Output of a DFT surrogate for possibly hypothetical materials

[ML-r²SCAN+rVV10 with HSE06 band edges] Fm-3m K2Se(110) on Fm-3m Rb2SnCl6(111): VBO (film − the substrate) = 2.9 eV